Source of all values: a machine-learned model estimating the named method's output, not calculations or measurements. Some random noise has been added.

In this work, the E_bind for neutral pair from neutral constituents (energy released on pairing) for a Cu interstitial next to a Se substitutional in α-Ge at the ML-predicted hybrid DFT (HSE06) level is 0.8 eV.
When the Pt/Ge(001) heterointerface hosting substitutional C on the Ge site (remark: an idealized interface) is treated with ML-predicted DFT (r2SCAN), the interfacial segregation energy is -0.6 eV.
ML-predicted r2SCAN+rVV10 | Tl(0001) bonded to MoSi₂(101) (molybdenum disilicide type) with Al at a dose of 2.1e14 cm^-2 in between (remark: this method has passed no lab check, and failed one on pairs that react) | work of adhesion (energy per area to part the interface into relaxed surfaces, leaving the impurity where the energy is lower) | 1.1 J/m²
The ML-predicted hybrid DFT (HSE06) binding energy (drop in energy from two distant neutral defects to one neutral pair) for the nearest-neighbour configuration of an added N atom on top of the layer and an extra Fe atom on the monolayer in monolayer MoS₂ is about 3.1 eV.
